Machine-learning estimates, not calculations

* PdSi(111)/Nb<sub>4</sub>AlC<sub>3</sub>(0001) interface: ML-estimated r2SCAN+rVV10 work of separation 4.01 J/m2
* C2/m Nb2Se(100) on Im-3m V(100): ML-estimated r2SCAN+rVV10 work of separation 2.93 J/m2
* Ta<sub>2</sub>C(01-11)/Er(0001) interface: ML-estimated r2SCAN+rVV10 work of separation 3.21 J/m2
* NbO(110)/LiTa<sub>3</sub>O<sub>8</sub>(110) interface: ML-estimated r2SCAN+rVV10 (remark: this method failed a lab check: work of separation) work of separation 1.38 J/m2
* Y<sub>2</sub>MoO<sub>6</sub>(110)/hexagonal MoTe<sub>2</sub>(0001) interface: ML-estimated r2SCAN+rVV10 work of separation 0.23 J/m2
* Ir(111) on Nb2C(0001) (anti-CdI2 structure): ML-estimated r2SCAN+rVV10 (remark: this method has passed no lab check, and failed one on pairs that react) work of separation 6.17 J/m2
* Er(0001)/SiC(110) [F-43m] interface: ML-estimated r2SCAN+rVV10 (remark: this method failed a lab check: work of separation) work of separation 3.75 J/m2
* Co<sub>2</sub>Si(001)/Ti<sub>3</sub>Se<sub>4</sub>(10-10) interface: ML-estimated r2SCAN+rVV10 work of separation 2.45 J/m2
* I-4 Ni3P(100) on Fd-3m Ge(100): ML-estimated r2SCAN+rVV10 (remark: this method failed a lab check: work of separation) work of separation 2.56 J/m2
* InTe(111)/K<sub>3</sub>P(0001) interface: ML-estimated r2SCAN+rVV10 (remark: this method failed a lab check: work of separation) work of separation 0.65 J/m2
* HfH<sub>2</sub>(101)/HfSe<sub>3</sub>(10-1) interface: ML-estimated r2SCAN+rVV10 (remark: this method failed a lab check: work of separation) work of separation 1.61 J/m2
* Pnnm CrB4(100) on Pm-3m ScPt(110): ML-estimated r2SCAN+rVV10 work of separation 3.86 J/m2
* I4/m Nb4N5(001) on P42/ncm AuBr(001): ML-estimated r2SCAN+rVV10 (remark: this method failed a lab check: work of separation) work of separation 0.66 J/m2
* I4/mcm Cr5B3(001) on P6/mmm CoSn(10-10): ML-estimated r2SCAN+rVV10 work of separation 4.16 J/m2
* NbSe<sub>2</sub>(0001)/LiRhO<sub>2</sub>(10-14) interface: ML-estimated r2SCAN+rVV10 (remark: this method failed a lab check: work of separation) work of separation 1.12 J/m2
* ZrSiS(001)/VNi<sub>3</sub>(001) interface: ML-estimated r2SCAN+rVV10 work of separation 2.46 J/m2